{"compound": "monoclinic Pd₂TlSn₂(001) slab", "space_group": "#12", "method": "ML-r²SCAN+rVV10", "surface energy [J/m²]": 0.8}
{"compound": "Y3As2P", "space_group": "Immm", "system": "(105) surface", "method": "ML-r²SCAN+rVV10", "surface energy [J/m²]": 1.1}
{"compound": "cubic Ba₆Al₂O(331) slab", "space_group": "#225", "method": "ML-r²SCAN", "surface energy [J/m²]": 0.4}
{"compound": "triclinic CdIn₂GeAs₄(100) slab", "space_group": "#1", "method": "ML-r²SCAN+rVV10", "surface energy [J/m²]": 0.7}
{"compound": "tetragonal HNdTiO₄(112) slab", "space_group": "#129", "method": "ML-r²SCAN", "surface energy [J/m²]": 0.8}
{"compound": "Cs3BiSe4", "space_group": "P21/c", "system": "(010) surface", "method": "ML-r²SCAN", "surface energy [J/m²]": 0.1}
{"compound": "Ca4Al2In14Pb5W3", "space_group": "Amm2", "system": "(100) surface", "method": "ML-r²SCAN", "surface energy [J/m²]": 0.6}
{"compound": "monoclinic NaSmCoWO₆(100) slab", "space_group": "#4", "method": "ML-r²SCAN", "surface energy [J/m²]": 1.1}
{"compound": "cubic Nb₉Co₁₅B₄Mo(100) slab", "space_group": "#215", "method": "ML-r²SCAN", "surface energy [J/m²]": 3.0}
{"compound": "KNaAgSeCl", "space_group": "Cmc21", "system": "(010) surface", "method": "ML-r²SCAN+rVV10", "surface energy [J/m²]": 0.4}
{"compound": "orthorhombic PtSnTe(100) slab", "space_group": "#61", "method": "ML-r²SCAN+rVV10", "surface energy [J/m²]": 1.0}
{"compound": "Ti6Fe7Sb2", "space_group": "R-3m", "system": "(10-110) surface", "method": "ML-r²SCAN", "surface energy [J/m²]": 1.9}